Q: What does ML-DD-RSH-CAM give for a Gd dopant on a Cd site in ordered Cd0.75Zn0.25S in P-43m, cubic (remark: further charges may be stable; 4f levels left out)?
A: The charge-state transition level (+/0) under the CBM is 0.1 eV.

Q: What does ML-HSE06 hybrid DFT give for an interstitial Cu atom in ordered In0.5Ga0.5N in Pmc2_1, orthorhombic (remark: further charges may be stable)?
A: The charge-state transition level (+/0) under the CBM is 0.0 eV.

Q: What does ML-HSE06 hybrid DFT give for a Sr dopant on a Hg site in HgBe2Se3 in Cc, monoclinic (remark: further charges may be stable)?
A: The charge-state transition level (+/0) under the CBM is 2.3 eV.

Q: What does ML-HSE06 hybrid DFT give for Gd on Zn's site in Cu2ZnGeSe2S2 in Pmn21 (remark: further charges may be stable; 4f levels left out)?
A: The charge-state transition level (+/0) under the CBM is 0.0 eV.